Surrogate-model predictions

{"compound": "cubic TaN(100) on MoGe₂(100)", "method": "ML-r2SCAN+rVV10", "work of interfacial separation [J m-2]": 2.16}
{"compound": "P63/mmc Co(0001) on P4/mmm MnIr(112)", "method": "ML-r2SCAN+rVV10", "work of interfacial separation [J m-2]": 4.27}
{"compound": "body-centered cubic W(100) on TaON(100)", "method": "ML-r2SCAN+rVV10", "remark": "this method failed a lab check: work of separation", "work of interfacial separation [J m-2]": 2.89}
{"compound": "TmAu(111) on Fe(110)", "method": "ML-r2SCAN+rVV10", "work of interfacial separation [J m-2]": 3.08}
{"compound": "Pm-3m SmRh(111) on P63/mmc Ti3Al(0001)", "method": "ML-r2SCAN+rVV10", "work of interfacial separation [J m-2]": 3.64}
{"compound": "interface between Bi(0001) and ZrSi₂(001)", "method": "ML-r2SCAN+rVV10", "remark": "this method has passed no lab check, and failed one on pairs that react", "work of separation (WoS) [J m-2]": 0.79}
{"compound": "Nb₅Se₄(110) on KI(100)", "method": "ML-r2SCAN+rVV10", "remark": "this method failed a lab check: work of separation", "work of interfacial separation [J m-2]": 0.35}
{"compound": "Cs(100) on Gd₃BiO₃(100)", "method": "ML-r2SCAN+rVV10", "remark": "this method failed a lab check: work of separation", "work of interfacial separation [J m-2]": 1.09}
{"compound": "P21/c Pb2O3(100) on R-3 CaSnO3(10-14)", "method": "ML-r2SCAN+rVV10", "work of interfacial separation [J m-2]": 1.14}
{"compound": "CoPt(001) on RuO₂(100)", "method": "ML-r2SCAN+rVV10", "work of interfacial separation [J m-2]": 3.11}
{"compound": "Hf(0001) on YOF(0001)", "method": "ML-r2SCAN+rVV10", "remark": "this method failed a lab check: work of separation", "work of interfacial separation [J m-2]": 0.8}
{"compound": "interface between Be(0001) and zinc blende-type SiC(110)", "method": "ML-r2SCAN+rVV10", "remark": "this method failed its lab check", "work of separation (WoS) [J m-2]": 2.7}
{"compound": "PdAs₂(111) on Co₂MnSn(111)", "method": "ML-r2SCAN+rVV10", "work of interfacial separation [J m-2]": 3.37}
{"compound": "Im-3m Fe(110) on R-3m RbSmS2(0001)", "method": "ML-r2SCAN+rVV10", "remark": "this method failed a lab check: work of separation", "work of interfacial separation [J m-2]": 0.37}
{"compound": "Fm-3m LaTe(100) on R-3c Ga2O3(01-12)", "method": "ML-r2SCAN+rVV10", "remark": "this method failed a lab check: work of separation", "work of interfacial separation [J m-2]": 1.49}
{"compound": "Ti₃Al(202̄1) on ScGe(111)", "method": "ML-r2SCAN+rVV10", "work of interfacial separation [J m-2]": 3.17}
{"compound": "Fm-3m NbN(100) on F-43m DyNiSb(110)", "method": "ML-r2SCAN+rVV10", "remark": "this method failed a lab check: work of separation", "work of interfacial separation [J m-2]": 1.76}
{"compound": "WN(0001) on CaF₂(110)", "method": "ML-r2SCAN+rVV10", "remark": "this method failed a lab check: work of separation", "work of interfacial separation [J m-2]": 0.76}
{"compound": "Cd(0001) on Na2O(111) (antifluorite structure)", "method": "ML-r2SCAN+rVV10", "remark": "this method failed a lab check: a work of adhesion's change between two substrates", "work of separation (WoS) [J m-2]": 0.49}
{"compound": "hexagonal Co(101̄1) on AlInAs₂(001) [zincblende (100)]", "method": "ML-r2SCAN+rVV10", "remark": "this method failed a lab check: work of separation", "work of interfacial separation [J m-2]": 1.75}
{"compound": "Ni₃Ge(111) on Mg(0001)", "method": "ML-r2SCAN+rVV10", "work of interfacial separation [J m-2]": 2.45}
{"compound": "HfTe₅(010) on TaP(101)", "method": "ML-r2SCAN+rVV10", "work of interfacial separation [J m-2]": 0.79}
{"compound": "Pa-3 FeS2(100) on P-3m1 Rb2PtC2(10-10)", "method": "ML-r2SCAN+rVV10", "work of interfacial separation [J m-2]": 0.46}
{"compound": "Hf₂Si(001) on VIr₃(111)", "method": "ML-r2SCAN+rVV10", "work of interfacial separation [J m-2]": 5.16}